Surrogate-model predictions

At the ML-estimated r2SCAN+rVV10 level, MoO2(010) [P21/c] grown on MgO2H2(0001) [P-3m1] (remark: this method failed a lab check: work of separation) shows a W_sep of 0.8 J m⁻².